Surrogate-model predictions

Task: estimate the surrogate r2SCAN+rVV10 result for NbRh3 (111) (Pm-3m) on top of TaN (11-20) (P-62m).
Answer: work of separation W_sep 3.2 J/m^2

Task: estimate the surrogate r2SCAN+rVV10 result for PtTe2 (0001) (P-3m1) on top of NiB (010) (Cmcm).
Answer: work of separation W_sep 1.1 J/m^2

Q: What does surrogate r2SCAN+rVV10 give for Pm-3m PdCu3(110) on Fm-3m Ag(110)?
A: The work of separation W_sep is 2.5 J/m^2.

Task: estimate the surrogate r2SCAN+rVV10 result for Lu2WO6 (001) (P2/c) on top of CuAlS2 (110) (I-42d).
Answer: work of separation W_sep 1.8 J/m^2